None of the values below was calculated or measured; each is a machine-learned estimate of what the named method would yield. Some random noise has been added.

The value we adopt for the estimated HSE06 binding energy of the complex (neutral pair from neutral constituents, energy cost of separating the pair) of interstitial C next to interstitial Mn in diamond-cubic Ge (Fd-3m) is about 2.43 eV.
In estimated HSE06, the binding energy (positive if they attract) (between neutral defects) associated with an Y–Cd defect pair (Y_Ge–Cd_Ge) in diamond-cubic germanium (Fd-3m, cubic) is about 1.77 eV.
For the Pd interstitial bound to a single Si4V defect in Ge, the interstitial trapping energy (energy before capture minus energy after, neutral charge states throughout) at the estimated HSE06 level of theory is about 4.2 eV.
As for the Ni–Al complex (Niᵢ–Alᵢ) in zinc-blende Si₀.₅Ge₀.₅ (#216, ordered alloy), the Eb for neutral pair from neutral constituents (positive = bound) with estimated HSE06 comes out at 1.12 eV.
The incremental binding energy (separate cluster and interstitial minus the combined complex, all neutral) for a single Pd interstitial added to the Al2V cluster in diamond-cubic germanium, according to estimated HSE06, is 3.5 eV.
For the binding energy (positive if they attract) (between neutral defects) of the (Y_{Si} + Na_{i}) complex in diamond cubic silicon (Fd-3m, No. 227), estimated HSE06 yields 2.1 eV.
Next is a Fe$_\text{Si}$-Na$_\text{Si}$ pair in zincblende SiGe (ordered alloy), where estimated HSE06 puts the binding energy (positive if they attract) (between neutral defects) at 0.98 eV.
At the estimated HSE06 level, the trapping energy (energy released when the neutral cluster binds one more neutral interstitial) for the N_i defect attached to the B2V cluster in Si-I is 3.66 eV.
The trapping energy (energy released when the neutral cluster binds one more neutral interstitial) for the Au_i defect held at the GaV complex in Ge, according to estimated HSE06, is 4.8 eV.
Estimated capture energy (drop in energy on adding one neutral interstitial to the neutral cluster) for the Ni interstitial attached to the Sb3V complex in germanium (Ge) (estimated HSE06): about 2.4 eV.
In estimated HSE06, the stepwise interstitial binding energy associated with a vacant site bordered by one Bi in substitutional positions in elemental silicon with an interstitial Pt atom attached (remark: all defects neutral) is about 3.7 eV.
In the estimated HSE06 description of Si containing an extra Zn atom between lattice sites attached to a vacancy with four Zn on neighbouring lattice sites (remark: all defects neutral), the stepwise interstitial binding energy is 2.76 eV.
For the E$_{b}$ (neutral defects, energy cost of separating the pair) of Pd on a lattice site paired with vanadium in an interstitial position in diamond-cubic germanium (Fd$\bar{3}$m), estimated HSE06 yields 2.06 eV.
The estimated HSE06 value of the overall cluster binding energy (all species neutral, positive when more stable than the fully separated parts) for a monovacancy with two C substituted in its first shell in Ge (germanium) is 0.51 eV.
Turning to the Zn_{Ge}–Cu_{Ge} pair in zinc-blende Si₀.₅Ge₀.₅ (F4̄3m, ordered alloy structure), the estimated HSE06 complex binding energy for neutral pair from neutral constituents (energy cost of separating the pair) amounts to about 0.3 eV.
